Calculated results with some random noise added

[approximate HSE06] monoclinic ZrO2, C on O's site next to F on O's site (remark: C_O–F_O(+7) may not be converged; C_O(+6) may not be converged): binding energy (positive if they attract) (C_O(+6) + F_O(+1) → C_O–F_O(+7)) = -1.03 eV
[approximate HSE06] Si2N2O [Cmc21], substitutional B on the Si sublattice beside B replacing a Si atom (remark: the host may rearrange around B_Si–B_Si(0)): binding energy (positive if they attract) (B_Si(0) + B_Si(0) → B_Si–B_Si(0)) = 1.25 eV
[approximate HSE06] 4H-SiC, Ti_Si-V_C complex: depth of the 0/-1 level below the CBM = 1.18 eV
[approximate HSE06] cuprite (Cu2O), N on O's site: thermodynamic charge transition level (0/-1) from the valence band = 0.66 eV
[approximate HSE06] monoclinic HfO2 [P21/c], In_Hf-Sr_Hf complex (remark: the host may rearrange around In_Hf–Sr_Hf(-1)): location of ε(-1/-3) above the valence band edge = 2.07 eV
[approximate HSE06] HfZrO4 [Pc], one Mg atom in place of a host Hf atom next to a single H interstitial, an ordered alloy (remark: the host may rearrange around Mg_Hf–H_i(+1); the host may rearrange around Mg_Hf(0)): defect-pair binding energy for Mg_Hf(0) + H_i(+1) → Mg_Hf–H_i(+1) = 0.86 eV
[approximate HSE06] wurtzite GaN, Mn on Ga's site next to a vacancy of Ga: distance of the +1/0 level below the conduction band = 2.3 eV
[approximate HSE06] zinc-blende CdTe, In on Cd's site next to a vacancy of Te: pair binding energy at total charge +3 = -1.62 eV
[approximate HSE06] quartz (SiO2) [P3221], extra, interstitial lithium atom beside nitrogen in place of one oxygen atom: binding energy with the Fermi level at mid-gap = 1.43 eV
[approximate HSE06] beta-Si3N4, nearest-neighbour configuration of the Hf-on-Si substitution and B substituting for Si (remark: some electrons of B_Si–Hf_Si(-2) may be the host's own): ε(-1/-2) − E_V = 5.82 eV
[approximate HSE06] zinc-blende GaAs, vacancy left by a missing Ga atom and a single Te atom replacing As side by side (remark: v_Ga can rearrange into a lower defect): pair binding energy (Te_As(+1) + v_Ga(-1) → Te_As–v_Ga(0)) = 0.94 eV
[approximate r2SCAN] HfSiO4 [I41/amd], vacancy-mediated N diffusion, zircon-type, on O's site, paired with a vacancy of O, charge +1 (remark: In r2SCAN a form with the empty site further from the guest, or the host further rearranged, lies up to 0.4 eV below the lowest compact form): migration energy (along [1 0 0]) = 2.54 eV
[approximate HSE06] silicon, Au atom occupying a Si site next to an extra, interstitial Na atom: binding energy (Fermi level at mid-gap) = 0.68 eV
[approximate HSE06] crystalline InGaZnO4, with Ga and Zn ordered in rows, complex of Ga at a site normally held by Zn and the N_O substitutional defect at nearest-neighbour separation (remark: Ga_Zn–N_O(+4) may not be converged; the host may rearrange around N_O(+3); N_O(+3) may not be converged): binding energy (positive if they attract) (Ga_Zn(+1) + N_O(+3) → Ga_Zn–N_O(+4)) = -1.34 eV
[approximate HSE06] θ-Al2O3 [C2/m], nearest-neighbor pair of an O vacancy and a vacancy on the O site: transition level above valence band (0/-1) = 6.2 eV
[approximate HSE06] bixbyite Y2O3, V_O-H_i complex: binding energy (positive if they attract) (v_O(+2) + H_i(+1) → v_O–H_i(+3)) = -0.23 eV